{"formula": "(10-14)-oriented Ti8C2N3 surface", "sg": "R-3m", "xc": "an ML model of the study of adsorption in HSE06 (starting from r²SCAN's structures)", "HSE06 adsorption energy of H [eV]": -1.24}